compound, space group, theory, "E_onset (direct absorption, α = 1/μm) [eV]"
Rb2ScUO6, Fm-3m, ML-r2SCAN shifted to the HSE06 gap, 3.6
Fr2SrF4, Pbam, ML-r2SCAN+rVV10 shifted to the HSE06 gap, 7.1
SrYClS2Se, Cmcm, ML-r2SCAN+rVV10 shifted to the HSE06 gap, 3.2
Rb4MnZn3F12, Im-3m, ML-r2SCAN shifted to the HSE06 gap, 6.8
LaB2O4Br, Cmm2, ML-r2SCAN shifted to the HSE06 gap, 5.7
TlSnSbF6, P3, ML-r2SCAN+rVV10 shifted to the HSE06 gap, 4.8
strontium monouranate, Imma, ML-r2SCAN+U shifted to the HSE06 gap, 4.0
SrLa2O4, Fd-3m, ML-r2SCAN shifted to the HSE06 gap, 5.4
Ca3Hf2ZrScN7, P1, ML-r2SCAN shifted to the HSE06 gap, 2.2
ordered TeBrCl, P1, ML-r2SCAN+rVV10 shifted to the HSE06 gap, 2.0
Li16SbPSe12, P1, ML-r2SCAN shifted to the HSE06 gap, 2.3
potassium dihydrogen orthovanadate, P2_12_12_1, ML-r2SCAN shifted to the HSE06 gap, 5.1
KZnCrS3, Cmcm, ML-r2SCAN shifted to the HSE06 gap, 2.6
CsNaThCl6, P-31c, ML-r2SCAN+rVV10 shifted to the HSE06 gap, 6.8
Ba2Pb2Co2TaO8Cl, P4/mmm, ML-r2SCAN shifted to the HSE06 gap, 3.0
K5H7S4O18, P-1, ML-r2SCAN shifted to the HSE06 gap, 8.7
C12H14MgN3O3S, Pc, ML-r2SCAN+rVV10 shifted to the HSE06 gap, 3.7
Cs2NaNbTe4, I-42m, ML-r2SCAN+rVV10 shifted to the HSE06 gap, 1.8
GaAlSe3, Cc, ML-r2SCAN+rVV10 shifted to the HSE06 gap, 2.6
In3Ga5O12, Ia-3d, ML-r2SCAN shifted to the HSE06 gap, 3.7
Mn3C6N8S3, P-6, ML-r2SCAN+rVV10 shifted to the HSE06 gap, 2.9
LaAl3SnO7, P2_1/c, ML-r2SCAN shifted to the HSE06 gap, 4.6
BaYbY2Br6, Pbca, ML-r2SCAN+rVV10 shifted to the HSE06 gap, 1.8
Rb3LiBe2H8, P-3m1, ML-r2SCAN shifted to the HSE06 gap, 5.9